Surrogate-model predictions for real and hypothetical materials

compound	symmetry	case	method	remark	result
KTa0.25Sb0.75O3/Ba0.5Pb0.5Sn0.25Ti0.75O3 on KNbO3(001)	-	-	an ML model of a dielectric-dependent hybrid+SOC	this method failed a lab check	hole barrier from the first layer into the second -1.1 eV
La3Co2Ga2N3	I4/mmm	-	ML-DFT-r2SCAN	-	shear modulus 61 GPa
film of SrS (100) [Fm-3m] on BaI<sub>2</sub> (100) [Pnma], fit 2	-	-	ML-r²SCAN+rVV10	this method failed a lab check	work of separation 0.2 J/m²
amorphous In51Ga22Zn14W13 oxide	-	-	ML-r²SCAN with HSE06's shift	a learned potential made the glass; this method failed a lab check	predicted Tauc gap 3.1 eV
AlInMgS<sub>4</sub>	No. 71	-	ML-DFT-r2SCAN	-	electronic permittivity by r2SCAN 5.7
27.4Al<sub>2</sub>O<sub>3</sub>–54.8SiO<sub>2</sub>–17.8SrO glass (mol%)	-	-	ML-DFT-r2SCAN	a learned potential made the glass	formation energy -3.1 eV/atom
Hf<sub>3</sub>Sc<sub>2</sub>C<sub>4</sub>N	No. 166	-	ML-DFT-r2SCAN	-	predicted band gap 0.0 eV
Gd2Al2Au19	P4/mmm	-	ML-DFT-r2SCAN	-	plasma frequency 4.6 eV
Ir (001)–Si-terminated La<sub>2</sub>SiO<sub>5</sub> (010) interface	-	-	ML-r²SCAN+rVV10 with HSE06 band edges	-	electron barrier 2.9 eV
SrAcO<sub>5</sub>As	No. 2	-	ML-DFT-r2SCAN	-	electronic permittivity 3.2
Si<sub>0.68</sub>B<sub>0.17</sub>Nb<sub>0.15</sub>O<sub>1.037</sub>N<sub>0.635</sub> glass	-	-	ML-DFT-r2SCAN	a learned potential made the glass	static dielectric constant 7.1
Ga<sub>2</sub>Ru<sub>2</sub>BaB (001)	No. 123	-	ML-DFT-r2SCAN	-	work function 1.7 eV
amorphous Dy0.8Hf0.2O1.6 on Ga2AsP	-	-	ML-r²SCAN with hybrid band edges	a learned potential made the glass; this method failed a lab check; 4f levels left out	electron barrier 1.4 eV
GdIn2O4	P31m	-	ML-DFT-HSE06	-	predicted band gap 0.8 eV
In<sub>3</sub>CuP<sub>2</sub>Te<sub>2</sub>	No. 115	Fe substitutional on Cu (Fe<sub>Cu</sub>), in the growth that favours it most	ML-r²SCAN+rVV10 with HSE06 band edges	further charges may be stable	formation energy with Fermi level in mid gap 0.9 eV
Sn<sub>2</sub>BeHgLi<sub>4</sub>S<sub>8</sub>	No. 1	-	ML-DFT-r2SCAN	-	electronic permittivity by r2SCAN 5.0
Hf<sub>7</sub>Ti<sub>9</sub>Ge<sub>4</sub>Ru<sub>18</sub>	No. 127	-	ML-DFT-HSE06	-	predicted band gap 0.0 eV
Rh<sub>7</sub>Ni<sub>7</sub>GaInCa<sub>24</sub>	No. 12	-	ML-r²SCAN+rVV10	-	shear modulus 18 GPa
BaTiO<sub>3</sub> (11-20) [R3m]/MgTe (10-10) [P6<sub>3</sub>mc] heterostructure	-	-	ML-r²SCAN+rVV10 with HSE06 band edges	-	valence offset (film less substrate) -2.5 eV
In<sub>18</sub>Sb<sub>12</sub>As<sub>6</sub>Se<sub>64</sub> glass	-	-	ML-r²SCAN+rVV10	a learned potential made the glass	density 5.2 g/cm³
Y<sub>0.7</sub>P<sub>0.3</sub>O<sub>1.8</sub> in contact with InAs	-	-	ML-r²SCAN with hybrid band edges	a learned potential made the glass; this method failed a lab check	electron barrier 4.1 eV
CuAs<sub>2</sub>Te<sub>2</sub>	No. 166	-	ML-r²SCAN+rVV10	-	formation energy 0.1 eV/atom
MnSnCuCaAs<sub>4</sub>	No. 6	-	ML-DFT-r2SCAN	-	predicted band gap 0.0 eV
AlBe<sub>2</sub>LiTe<sub>4</sub>	No. 7	-	ML-DFT-r2SCAN	-	formation energy -0.6 eV/atom